crystal, space group, theory, plasma frequency [eV]
Ti₃V₅Al, "Imm2, no. 44", ML-r2SCAN, 2.05
Nb₂Co₆W₃Au, "P6̄m2, no. 187", ML-r2SCAN, 2.29
Sc5RhIr4, P4/mmm, ML-r2SCAN, 3.77
Ti₁₆CrAl₁₅, "R3m, no. 160", ML-r2SCAN, 1.68